These calculated values have been blurred a little, so none is exact.

The table lists the approximate r2SCAN+rVV10 with HSE06 band edges electron barrier for Ni3Sn4(100) deposited on copper gallium sulfide (101) (remark: this method failed a lab check: a barrier's change between two metals on one substrate) as 1.3 eV.
System: Ta alloyed with Ca (T = 900 K); functional: approximate r²SCAN; free energy of segregation to grain boundaries: -1.18 eV.
For Sn for Si in the film (site 3, with 5 Ti and 2 Si as neighbours) at a contact of amorphous Ti0.50Si0.50 on Si, sample 23, the shift of the electron barrier expected from approximate r2SCAN (VASP, relaxed, force limit: 0.01) is about -0.04 eV.
With the approximate r²SCAN functional, the lowest energy found relative to the nearest pair (charge -2, 4.7 Å apart) for the (V_Ga + Se_As) complex in GaAs works out to about 0.41 eV.
At the approximate r2SCAN (VASP, on a learned potential's structure, cutoff ev: 450, mesh ang: 32) level, the segregation energy per defect for Cu Σ5(310) GB (C_i at site 1, O_Cu at the expanded site, Cu vacancy at the compressed site) is -0.7 eV.
Result for In0.25Al0.75As0.3125P0.6875/Al0.375Ga0.625As on GaAs(001), approximate HSE06 with spin–orbit coupling level, electron barrier from the first layer into the second: 0.3 eV.
The binding energy (positive if they attract) (between neutral defects) for the (N_i + Ge_Al) complex in AlN, according to approximate HSE06, is about 3.2 eV.
